Throughout this document, values are a machine-learned model's estimates of what the named functional would produce, not calculations or measurements. Some random noise has been added.

The table lists the ML-estimated HSE06 neutral complex binding energy for the nearest-neighbour pair of Cu substituting for Si and a single F atom replacing Ge in SiGe as 1.6 eV.
System: the interface between Zn(0001) and NbB(111) (CrB structure) containing 9.7 atoms of H per square nanometre (remark: this method has passed no lab check, and failed one on pairs that react); functional: ML-estimated r2SCAN+rVV10; film-substrate work of separation (including relaxation, with the impurity remaining on the surface where it is more stable): 1.53 J/m2.
Applied to a single Ag interstitial held at a dopant-vacancy complex of composition Te4V in silicon, ML-estimated HSE06 gives the attachment energy (one extra neutral interstitial joining a neutral cluster, positive if bound) as 1.2 eV.
For the pair binding energy (energy of the isolated neutral defects minus that of the neutral pair) of a single Si atom replacing O and an extra Ru atom between lattice sites in adjacent positions in the Al2O3 (R-3c) lattice, ML-estimated HSE06 yields 5.3 eV.
Note that the ML-estimated HSE06 binding energy (energy released when two neutral defects form a neutral pair) for a defect pair in monolayer MoTe2 with the Al_Te substitutional defect next to an empty Mo lattice site is 1.78 eV.
[ML-estimated HSE06] The trapping energy (energy released when the neutral cluster binds one more neutral interstitial) for the Ta interstitial bound to the Te4V cluster in germanium is 1.09 eV.
ML-estimated HSE06 predicts the pair binding energy (neutral charge states, negative if unbound) for the Ti monovacancy in the first coordination shell of the V_O defect in TiO2 (P42/mnm) to be 5.0 eV.
For a single Mg atom replacing Si located at the Si(111)/Pb boundary (remark: an idealized interface), we find the ML-estimated r2SCAN segregation energy per atom (most stable interface position minus a position inside the semiconductor) to be -1.8 eV.
The ML-estimated HSE06 value of the complex binding energy (sum of the two neutral formation energies minus that of the neutral pair) for La on a host lattice site immediately neighbouring the S interstitial in diamond is 3.12 eV.
The ML-estimated r2SCAN+rVV10 data give the relaxed adhesion energy (work per area to split the interface, minimized over which surface keeps the impurity) for the RuAl(110)/CrB-type NbB(111) stack with S at 11.3 atoms per nm² between the layers (remark: this method has passed no lab check, and failed one on pairs that react) as 1.50 J/m².
The entry for substitutional Ti on the Zn site directly beside one Mo atom in an interstitial position in ZnO (P63mc) records the ML-estimated HSE06 binding energy (energy released when two neutral defects form a neutral pair) as 0.4 eV.
Based on ML-estimated HSE06, the neutral-state binding energy for an extra Ru atom on the monolayer in the first coordination shell of one Zn atom in place of a host W atom in monolayer WS2 is estimated at 4.0 eV.
Note that the ML-estimated r2SCAN segregation energy per dopant atom for Zn on a host lattice site at the interface between TaMoN and Ge(001) (remark: an idealized interface) is -1.6 eV.
Going by ML-estimated HSE06, the pairing energy (isolated neutral defects minus neutral pair, positive if bound) for the 1NN complex of a single Ag interstitial with Br on the O sublattice in TiO2 (P42/mnm) should be 0.1 eV.
The ML-estimated HSE06 value of the sequential binding energy (energy with which the preformed neutral cluster holds one further neutral interstitial) for the vacancy-dopant cluster Se2V in silicon with an interstitial Co atom attached is 2.6 eV.
The predicted pair binding energy (energy of the isolated neutral defects minus that of the neutral pair) for the nearest-neighbour pair of a single O interstitial and Cl at a site normally held by Si in Si, using ML-estimated HSE06, is 1.9 eV.
Within ML-estimated HSE06, the incremental binding energy (separate cluster and interstitial minus the combined complex, all neutral) for interstitial Al trapped by the Sb4V complex in germanium comes to about 2.53 eV.
